Formula  Symmetry  Theory  Predicted band gap [eV]
rhombohedral GeLi6Nb2O8  #146  ML-HSE  1.7
orthorhombic ClNO3  #19  ML-HSE06+D3  3.8
monoclinic Be2NP3Si2  #5  ML-GW (G0W0 from r2SCAN)  2.2
monoclinic PdS6Si2  #14  ML-HSE  1.7
GeBi2Te3  P-3m1  ML-HSE  0.0
monoclinic Mg3Sn2Sr  #12  ML-HSE  0.0
trigonal Sb2Sc10Te11Ti2  #164  ML-HSE  0.0
Ca2AuN  R-3m  ML-HSE  1.0
SrCa2Al6C6  P-31m  ML-HSE  1.4
rhombohedral Co3Eu2NaO8  #160  ML-HSE  2.0
tetragonal Nb2TaW5  #139  ML-HSE  0.0
NaSbSe2  Cc  ML-DD-RSH-CAM with spin-orbit coupling  1.4
C7H4IN  P21/c  ML-HSE  3.5
tetragonal Cu2PbPdSe4  #121  ML-HSE  0.0
monoclinic CuO8P2Pb2  #6  ML-HSE  3.8
K2RbBi2F10  Pmmm  ML-GW (G0W0 from HSE06)  2.9
orthorhombic AlF6KMg  #74  ML-HSE  9.2
Ag3BiCl4F6  Cc  ML-HSE  1.0
monoclinic Ba2CdO6Te  #12  ML-G0W0 with spin-orbit coupling  3.7
orthorhombic CsF7Li4  #71  ML-HSE  3.5
Cs2CaThTe4  P2/m  ML-HSE  1.9
monoclinic I3Na2  #12  ML-HSE  2.5
AgCuZnAlS4  I-4  ML-HSE  0.0
monoclinic CeO16Sn7  #7  ML-GW (G0W0 from r2SCAN)  3.7